Estimated by a model fitted to DFT

* CoAl(110) on Sn-terminated 211 MAX-type Zr2SnC(0001): surrogate r2SCAN+rVV10 (remark: this method has passed no lab check, and failed one on pairs that react) work of separation W_sep 2.88 J m⁻²
* Sn(100) on La2SiO5(−101) (X1 oxyorthosilicate structure): surrogate r2SCAN+rVV10 (remark: this method failed a lab check: a work of adhesion's change between two substrates) work of separation W_sep 0.52 J m⁻²
* rhombohedral BaTiO3(11-20) on an orthorhombic CaNb2O4(100) substrate: surrogate r2SCAN+rVV10 work of separation W_sep 1.05 J m⁻²
* Nb(110) on NiSi2(111) (fluorite structure): surrogate r2SCAN+rVV10 (remark: this method has passed no lab check, and failed one on pairs that react) work of separation W_sep 3.63 J m⁻²
* fcc Co(100) on a cubic Cs2TeBr6(111) substrate: surrogate r2SCAN+rVV10 (remark: this method failed a lab check: work of separation) work of separation W_sep 0.9 J m⁻²
* B2 HoRh(100) on a rhombohedral InSe(0001) substrate: surrogate r2SCAN+rVV10 (remark: this method failed a lab check: work of separation) work of separation W_sep 1.86 J m⁻²
* hexagonal ZrB2(10-11) on a rutile RuO2(110) substrate: surrogate r2SCAN+rVV10 work of separation W_sep 3.16 J m⁻²
* hexagonal WC(10-10) on an orthorhombic BiInO3(010) substrate: surrogate r2SCAN+rVV10 (remark: this method failed a lab check: work of separation) work of separation W_sep 1.72 J m⁻²
* hexagonal Ru(10-11) on a tetragonal MnAl(201) substrate: surrogate r2SCAN+rVV10 work of separation W_sep 4.43 J m⁻²
* hexagonal Ru(0001) on an α-V3S(101) substrate: surrogate r2SCAN+rVV10 work of separation W_sep 4.43 J m⁻²
* orthorhombic Nb2C(011) on a WC-type MoP(10-11) substrate: surrogate r2SCAN+rVV10 work of separation W_sep 3.41 J m⁻²
* B2 ErMg(100) on a hexagonal Ru7B3(10-10) substrate: surrogate r2SCAN+rVV10 work of separation W_sep 4.46 J m⁻²